Predictions of a model fitted to DFT for materials that may not exist (not calculations):

When amorphous Co61P21Ta12Cr6 is calculated with ML-DFT (r2SCAN) (remark: a learned potential made the glass), the average CN is 12.
We ran ML-DFT (r2SCAN) on Dy$_{2}$O$_{2}$Se [P-3m1] and found that its hole density-of-states effective mass is 1.9 m₀.